A fitted model's guesses for materials that may not exist:

junction between GaP and AlₓGa₁₋ₓAs (x = 0.9375), pseudomorphic on GaAs(001)
functional: ML-HSE06 + spin-orbit coupling
remark: this method failed a lab check
VBM of GaP relative to Al₀.₉₃₇₅Ga₀.₀₆₂₅As: 0.3 eV

junction between AlP and AlAs₁₋ₓPₓ (x = 0.0625), pseudomorphic on AlAs₀.₂₅P₀.₇₅(001)
functional: ML-HSE06 + spin-orbit coupling
remark: this method failed a lab check
VBM of AlP relative to AlAs₀.₉₃₇₅P₀.₀₆₂₅: -0.6 eV

junction between InₓGa₁₋ₓAs (x = 0.5) and In₀.₃₇₅Al₀.₀₆₂₅Ga₀.₅₆₂₅P, pseudomorphic on GaAs(110)
functional: ML-HSE06 + spin-orbit coupling
remark: this method failed a lab check
VBM of In₀.₅Ga₀.₅As relative to In₀.₃₇₅Al₀.₀₆₂₅Ga₀.₅₆₂₅P: 0.7 eV

junction between GaAs₁₋ₓPₓ (x = 0.75) and ZnS₀.₃₁₂₅Se₀.₅₆₂₅Te₀.₁₂₅, pseudomorphic on GaAs(110)
functional: ML-HSE06 + spin-orbit coupling
remark: this method failed a lab check
VBM of GaAs₀.₂₅P₀.₇₅ relative to ZnS₀.₃₁₂₅Se₀.₅₆₂₅Te₀.₁₂₅: 0.6 eV

Zn0.625Cd0.375S/AlAs on Zn0.375Mg0.625S(110)
functional: ML-HSE06 + spin-orbit coupling
remark: this method failed a lab check
VBM of Zn₀.₆₂₅Cd₀.₃₇₅S relative to AlAs: -1.3 eV

junction between HgₓMg₁₋ₓSe (x = 0.1875) and In₀.₈₇₅Ga₀.₁₂₅As₀.₆₂₅P₀.₃₇₅, pseudomorphic on InP(001)
functional: ML-HSE06 + spin-orbit coupling
remark: this method failed a lab check
VBM of Hg₀.₁₈₇₅Mg₀.₈₁₂₅Se relative to In₀.₈₇₅Ga₀.₁₂₅As₀.₆₂₅P₀.₃₇₅: -1.2 eV

junction between InₓGa₁₋ₓAs (x = 0.375) and InₓGa₁₋ₓAs (x = 0.75), pseudomorphic on GaSb(001)
functional: ML-HSE06 + spin-orbit coupling
remark: this method failed a lab check
VBM of In₀.₃₇₅Ga₀.₆₂₅As relative to In₀.₇₅Ga₀.₂₅As: 0.1 eV

junction between GaAs and CdSe, pseudomorphic on GaAs(001)
functional: ML-HSE06 + spin-orbit coupling
remark: this method failed a lab check
VBM of GaAs relative to CdSe: 0.6 eV

junction between AlP₁₋ₓSbₓ (x = 0.1875) and In₀.₁₂₅Al₀.₀₆₂₅Ga₀.₈₁₂₅As₀.₅Sb₀.₅, pseudomorphic on In₀.₃₁₂₅Ga₀.₆₈₇₅As₀.₉₃₇₅P₀.₀₆₂₅(001)
functional: ML-HSE06 + spin-orbit coupling
remark: this method failed a lab check
VBM of AlP₀.₈₁₂₅Sb₀.₁₈₇₅ relative to In₀.₁₂₅Al₀.₀₆₂₅Ga₀.₈₁₂₅As₀.₅Sb₀.₅: -0.9 eV

junction between InₓGa₁₋ₓSb (x = 0.5) and AlAs₁₋ₓSbₓ (x = 0.5), pseudomorphic on In₀.₇₅Al₀.₂₅As(001)
functional: ML-HSE06 + spin-orbit coupling
remark: this method failed a lab check
VBM of In₀.₅Ga₀.₅Sb relative to AlAs₀.₅Sb₀.₅: 1.0 eV

junction between In₀.₁₂₅Al₀.₈₇₅As₀.₂₅Sb₀.₇₅ and In₀.₈₁₂₅Al₀.₁₂₅Ga₀.₀₆₂₅As, pseudomorphic on InP(001)
functional: ML-HSE06 + spin-orbit coupling
remark: this method failed a lab check
VBM of In₀.₁₂₅Al₀.₈₇₅As₀.₂₅Sb₀.₇₅ relative to In₀.₈₁₂₅Al₀.₁₂₅Ga₀.₀₆₂₅As: 0.3 eV

junction between Ge and Hg₀.₁₈₇₅Mg₀.₈₁₂₅S₀.₆₈₇₅Se₀.₃₁₂₅, pseudomorphic on GaAs(001)
functional: ML-HSE06 + spin-orbit coupling
remark: this method failed a lab check
VBM of Ge relative to Hg₀.₁₈₇₅Mg₀.₈₁₂₅S₀.₆₈₇₅Se₀.₃₁₂₅: 2.1 eV

junction between Si₁₋ₓGeₓ (x = 0.09375) and Si₁₋ₓGeₓ (x = 0.40625), pseudomorphic on Si₀.₂₅Ge₀.₇₅(110)
functional: ML-HSE06 + spin-orbit coupling
remark: this method failed a lab check
VBM of Si₀.₉₀₆₂₅Ge₀.₀₉₃₇₅ relative to Si₀.₅₉₃₇₅Ge₀.₄₀₆₂₅: -0.2 eV

AlP0.25Sb0.75/In0.5Al0.5As on AlSb(001)
functional: ML-HSE06 + spin-orbit coupling
remark: this method failed a lab check
VBM of AlP₀.₂₅Sb₀.₇₅ relative to In₀.₅Al₀.₅As: 0.2 eV

junction between AlₓGa₁₋ₓAs (x = 0.9375) and In₀.₃₇₅Ga₀.₆₂₅As₀.₅₆₂₅Sb₀.₄₃₇₅, pseudomorphic on GaAs₀.₆₂₅P₀.₃₇₅(001)
functional: ML-HSE06 + spin-orbit coupling
remark: this method failed a lab check
VBM of Al₀.₉₃₇₅Ga₀.₀₆₂₅As relative to In₀.₃₇₅Ga₀.₆₂₅As₀.₅₆₂₅Sb₀.₄₃₇₅: -1.3 eV

junction between In₀.₂₅Al₀.₂₅Ga₀.₅As₀.₇₅P₀.₂₅ and AlAs₁₋ₓPₓ (x = 0.875), pseudomorphic on GaP(110)
functional: ML-HSE06 + spin-orbit coupling
remark: this method failed a lab check
VBM of In₀.₂₅Al₀.₂₅Ga₀.₅As₀.₇₅P₀.₂₅ relative to AlAs₀.₁₂₅P₀.₈₇₅: 1.1 eV